These calculated values have been blurred a little, so none is exact

Task: estimate the approximate HSE06 result for Si replacing a Hf atom next to substitutional Y on the Hf sublattice in polar orthorhombic HfO2.
Answer: ε(0/-1) − E_V 0.85 eV

Task: estimate the approximate HSE06 result for Zr at a site normally held by Al next to Si occupying one Al site in alpha-Al2O3 (space group R-3c).
Answer: +2/0 ionization level above the VBM 5.53 eV